{"compound": "La2MgI", "space_group": "P4/mmm", "method": "ML-r²SCAN+rVV10", "imaginary dielectric function ε_2 (interband only) at 3 eV": 6.57}
{"compound": "Hf3Fe2PdSn3", "space_group": "P-62m, #189", "method": "ML-r2SCAN meta-GGA", "imaginary dielectric function ε_2 (interband only) at 3 eV": 19.6}
{"compound": "MgIn3Sn2", "space_group": "Cmmm", "method": "ML-r2SCAN meta-GGA", "imaginary dielectric function ε_2 (interband only) at 3 eV": 6.31}
{"compound": "Mg4ZnIn", "space_group": "P4/mmm, #123", "method": "ML-r2SCAN meta-GGA", "imaginary dielectric function ε_2 (interband only) at 3 eV": 6.94}
{"compound": "SrIn2Zn2", "space_group": "P4/nmm", "method": "ML-r2SCAN meta-GGA", "imaginary dielectric function ε_2 (interband only) at 3 eV": 15.3}
{"compound": "BaFe4Ga", "space_group": "F-43m, #216", "method": "ML-r2SCAN meta-GGA", "imaginary dielectric function ε_2 (interband only) at 3 eV": 11.6}
{"compound": "Sr2Al2Ge3Ru", "space_group": "P21/c, #14", "method": "ML-r2SCAN meta-GGA", "imaginary dielectric function ε_2 (interband only) at 3 eV": 13.7}
{"compound": "Ru2PdPt8", "space_group": "C2/m, #12", "method": "ML-r2SCAN meta-GGA", "imaginary dielectric function ε_2 (interband only) at 3 eV": 13.7}
{"compound": "Ag2IrGa", "space_group": "P4/mmm, #123", "method": "ML-r2SCAN meta-GGA", "imaginary dielectric function ε_2 (interband only) at 3 eV": 12.3}
{"compound": "BiPdSe", "space_group": "P3m1, #156", "method": "ML-r2SCAN meta-GGA", "imaginary dielectric function ε_2 (interband only) at 3 eV": 11.2}
{"compound": "SmTi7Si4", "space_group": "P-4n2", "method": "ML-r2SCAN meta-GGA", "imaginary dielectric function ε_2 (interband only) at 3 eV": 13.9}
{"compound": "InTi4NbO4Te2", "space_group": "P4/mmm, #123", "method": "ML-r2SCAN meta-GGA", "imaginary dielectric function ε_2 (interband only) at 3 eV": 10.0}
{"compound": "Li7Si2", "space_group": "Cmmm, #65", "method": "ML-r2SCAN meta-GGA", "imaginary dielectric function ε_2 (interband only) at 3 eV": 11.6}
{"compound": "Y2MnAuC", "space_group": "P4/mmm", "method": "ML-r2SCAN meta-GGA", "imaginary dielectric function ε_2 (interband only) at 3 eV": 9.3}
{"compound": "Mg3NbMo8", "space_group": "Immm, #71", "method": "ML-r2SCAN meta-GGA", "imaginary dielectric function ε_2 (interband only) at 3 eV": 22.6}
{"compound": "YCuAs2", "space_group": "I4/mmm, #139", "method": "ML-r2SCAN meta-GGA", "imaginary dielectric function ε_2 (interband only) at 3 eV": 13.5}
{"compound": "Y12Ge4Te6SeO", "space_group": "C2/m, #12", "method": "ML-r2SCAN meta-GGA", "imaginary dielectric function ε_2 (interband only) at 3 eV": 7.72}
{"compound": "CoWRh", "space_group": "Imm2, #44", "method": "ML-r2SCAN meta-GGA", "imaginary dielectric function ε_2 (interband only) at 3 eV": 29.9}
{"compound": "TbHCl", "space_group": "R-3m, #166", "method": "ML-r²SCAN+rVV10", "imaginary dielectric function ε_2 (interband only) at 3 eV": 4.39}
{"compound": "ZrPt3Ge2", "space_group": "P63/mmc", "method": "ML-r2SCAN meta-GGA", "imaginary dielectric function ε_2 (interband only) at 3 eV": 16.3}
{"compound": "Sc3Sn2In7", "space_group": "R-3m, #166", "method": "ML-r2SCAN meta-GGA", "imaginary dielectric function ε_2 (interband only) at 3 eV": 16.4}
{"compound": "Ti4PdZn5", "space_group": "P4/mmm", "method": "ML-r2SCAN meta-GGA", "imaginary dielectric function ε_2 (interband only) at 3 eV": 12.3}
{"compound": "MnMg4Si2", "space_group": "P42/mnm, #136", "method": "ML-r2SCAN meta-GGA", "imaginary dielectric function ε_2 (interband only) at 3 eV": 19.5}
{"compound": "MgMn2", "space_group": "I4/mmm, #139", "method": "ML-r2SCAN meta-GGA", "imaginary dielectric function ε_2 (interband only) at 3 eV": 11.9}